Provenance: each value below was estimated by a machine-learned model emulating the named method, and none was calculated or measured. Some random noise has been added.

Next is the nearest-neighbour configuration of a single Ta atom replacing Ge and interstitial Na in SiGe, ordered as zinc blende (the real alloy is random), where ML-HSE06 puts the pair binding strength (energy by which the neutral pair lies below its separate neutral constituents) at about 0.6 eV.
Using ML-HSE06, we find that the complex binding energy (sum of the two neutral formation energies minus that of the neutral pair) for an interstitial O atom paired with Ni substituting for Si at nearest-neighbour distance in SiGe (F-43m) is 0.6 eV.
Next is a complex of Ti on the Ge sublattice and an extra Zn atom between lattice sites at nearest-neighbour separation in Ge, where ML-HSE06 puts the pair dissociation energy (energy needed to split the neutral pair into isolated neutral defects) at about 1.1 eV.
Method: ML-HSE06; property: pairing energy (isolated neutral defects minus neutral pair, positive if bound); structure: Na substituting for Si as a nearest neighbour of Ta on the Si sublattice in SiGe, ordered as zinc blende (the real alloy is random); value: 1.7 eV.
